# Predictions of a model fitted to DFT for real and hypothetical materials

We ran ML-r2SCAN+rVV10 with HSE06 band edges on Pnma PdSi(011) on I-42d CdGeAs2(110) (remark: this method failed a lab check) and found that its Schottky barrier Φn is 0.0 eV.

When an Im-3m Mo(111) contact to F-43m CdSe(100) is calculated with ML-r2SCAN+rVV10 with HSE06 band edges (remark: this method failed a lab check), the Schottky barrier Φn is 0.1 eV.

We ran ML-r2SCAN+rVV10 with HSE06 band edges on P63/mmc CrSb(0001) on Pmn21 AgCu2PS4(010) (remark: this method failed a lab check) and found that its Schottky barrier Φn is 1.6 eV.

When Fm-3m VH2(111) on P-3m1 CaZn2P2(10-11) is calculated with ML-r2SCAN+rVV10 with HSE06 band edges (remark: this method failed a lab check), the Schottky barrier Φn is 1.1 eV.

We ran ML-r2SCAN+rVV10 with HSE06 band edges on a Fm-3m Ag(111) contact to P21 Te2O5(100) (remark: this method failed a lab check) and found that its Schottky barrier Φn is 0.8 eV.

When a Pmmn Ag3Sn(100) contact to P2/c LuTaO4(010) is calculated with ML-r2SCAN+rVV10 with HSE06 band edges (remark: this method failed a lab check), the Schottky barrier Φn is 1.1 eV.

We ran ML-r2SCAN+rVV10 with HSE06 band edges on a P63/mmc Hf(0001) contact to P63/mmc WSe2(0001) (remark: this method failed a lab check) and found that its Schottky barrier Φn is 0.6 eV.

When a Pm-3m MgAg(100) contact to Pnnm RuP2(101) is calculated with ML-r2SCAN+rVV10 with HSE06 band edges (remark: this method failed a lab check), the Schottky barrier Φn is 0.5 eV.

We ran ML-r2SCAN+rVV10 with HSE06 band edges on Im-3m Nb(110) on C2/m MgV2O6(001) (remark: this method failed a lab check) and found that its Schottky barrier Φn is 0.5 eV.

We ran ML-r2SCAN+rVV10 with HSE06 band edges on P4/mmm FePt(101) on F-43m BAs(110) (remark: this method failed a lab check) and found that its Schottky barrier Φn is 1.3 eV.

When a Pmmn Ag3Sn(001) contact to Fm-3m HfO2(111) is calculated with ML-r2SCAN+rVV10 with HSE06 band edges (remark: this method failed a lab check), the Schottky barrier Φn is 1.6 eV.

We ran ML-r2SCAN+rVV10 with HSE06 band edges on a Pnma IrSi(010) contact to P3121 GaPO4(0001) (remark: this method failed a lab check) and found that its Schottky barrier Φn is 2.3 eV.

When a C2/c Cu6Sn5(100) contact to Pa-3 MgSe2(110) is calculated with ML-r2SCAN+rVV10 with HSE06 band edges (remark: this method failed a lab check), the Schottky barrier Φn is 1.3 eV.

We ran ML-r2SCAN+rVV10 with HSE06 band edges on a Pnma TiSi(001) contact to P63/mmc GaSe(0001) (remark: this method failed a lab check) and found that its Schottky barrier Φn is 0.2 eV.

When a Fm-3m Pd(111) contact to F-43m BeTe(110) is calculated with ML-r2SCAN+rVV10 with HSE06 band edges (remark: this method failed a lab check), the Schottky barrier Φn is 1.5 eV.

We ran ML-r2SCAN+rVV10 with HSE06 band edges on a Pnma Nb2C(011) contact to I41/amd Mg2NF(001) (remark: this method failed a lab check) and found that its Schottky barrier Φn is 1.0 eV.